Properties predicted by machine learning for real and hypothetical materials (not calculations).

When BaPtO3 (C2/c) is calculated with ML-DFT-r2SCAN, the spacing of the two lowest CBs is 0.0 eV. When K4Pd(PO4)2 (P-1) is calculated with ML-r2SCAN+rVV10, the spacing of the two lowest CBs is 2.4 eV. We ran ML-DFT-r2SCAN on beta-Y(BH4)3 and found that its spacing of the two lowest CBs is 0.0 eV. We ran ML-r2SCAN+rVV10 on Rb2KTlBr4 (Amm2) and found that its spacing of the two lowest CBs is 0.6 eV. When CuInSrSe4 (I-4) is calculated with ML-r2SCAN+rVV10, the spacing of the two lowest CBs is 1.0 eV. We ran ML-DFT-r2SCAN on Ba(NbF6)(BF4) (Pnma) and found that its spacing of the two lowest CBs is 0.0 eV. We ran ML-DFT-r2SCAN on Ba2GaHV4O14 (P-1) and found that its spacing of the two lowest CBs is 0.1 eV. We ran ML-DFT-r2SCAN on SrMg2(AsO4)2 (R-3) and found that its spacing of the two lowest CBs is 1.8 eV. When Sb(C4H4P2)(SCP) (P1) is calculated with ML-r2SCAN+rVV10, the spacing of the two lowest CBs is 0.5 eV. When NaMgN (Cmce) is calculated with ML-DFT-r2SCAN, the spacing of the two lowest CBs is 2.2 eV. When NiH35C18Cl3O7 (P-1) is calculated with ML-r2SCAN+rVV10, the spacing of the two lowest CBs is 0.7 eV. When BaB2N2S6 (P-1) is calculated with ML-r2SCAN+rVV10, the spacing of the two lowest CBs is 0.4 eV. We ran ML-r2SCAN+rVV10 on GeBi2Se2S2 (R-3m) and found that its spacing of the two lowest CBs is 0.8 eV. When TmSbO4 (P-1) is calculated with ML-DFT-r2SCAN, the spacing of the two lowest CBs is 1.6 eV. We ran ML-DFT-r2SCAN on AsOCl3 (P2_12_12_1) and found that its spacing of the two lowest CBs is 0.1 eV. When Zn3Ce2ThAs6 (C2/m) is calculated with ML-r2SCAN+rVV10, the spacing of the two lowest CBs is 0.0 eV.